Estimates, from a fitted model

Columns: ML-estimated highest optical phonon frequency [cm⁻¹]; ML-estimated volume per atom V₀ [Å³]; ML-estimated Young modulus [GPa]
CuPb(SO4)2 (space group P2_1/c, no. 14) is 1299 12.62 68
MgTeO4 is 813 10.98 222
TaMgSb is 280 21.0 106
BaErCo4O7 is 696 13.49 116
Rb3Tl2Cl9 is 300 29.6 16.1
Li2H5F7 is 2076 8.97 30.6
ordered Zr0.25Hf0.75O2 is 782 11.49 262
MgZrCo2O6 is 715 9.76 248
HoCdMo2O8 is 886 13.42 94
Ba0.2Ca0.8O is 422 15.35 159
Ag2HgSnS4 is 351 24.3 39.6
Co4Nb1.99Ta0.01O9 is 792 10.85 148
Mg(CN)2 is 2293 17.97 27.4
K2Ca2PdPb2O8 is 582 14.58 112
BaAlSnH is 1150 24.3 71
K6BaGe2O8 is 760 18.24 46.7